Approximate values from a learned model for real and hypothetical materials

formula; space group; system; method; remark; result
Y3Cu4Sn4; Immm; -; ML-r2SCAN meta-GGA; -; estimated E_gap 0.00 eV
NiCuMn3N3 (01-11) surface; P3m1; -; ML-r2SCAN meta-GGA; -; work function φ 4.19 eV
NiCaSi2O6; P3m1; neutral Ni vacancy (V_Ni), Ni-rich limit; ML-r2SCAN meta-GGA; -; formation energy 5.20 eV
Cr2AlGaO6; R3; -; ML-r2SCAN+U; without LO-TO splitting; maximum zone-center phonon frequency (no LO-TO splitting) 706 1/cm
Hf3Ti2Ge3; P63/mcm; -; ML-r2SCAN meta-GGA; -; G-modulus 89 GPa
Sc15TmO24; C2; -; ML-r2SCAN meta-GGA; -; optical permittivity ε_opt 4.16
Bi4GaIn3Sb8; P-4m2; Pb incorporated on the Sb sublattice (Pb_Sb); an ML model of the study of a defect (r2SCAN+rVV10, against HSE06's band edges); further charges may be stable; defect formation energy at mid-gap under the most favorable growth conditions 0.50 eV
Sn2Ag3Zn5La3Ba3; Cmcm; -; ML-r2SCAN meta-GGA; -; bulk modulus B 41.8 GPa